- orthorhombic Zn2TaN3 (Cmc21, orthorhombic), selenium at an interstitial site (Se_i): ML-r²SCAN, against HSE06's band edges defect's deepest level, from the nearer band edge 1.23 eV
- CdBeSn2As4 (I-4), interstitial H: ML-r²SCAN+rVV10, against HSE06's band edges defect's deepest level, from the nearer band edge 0.195 eV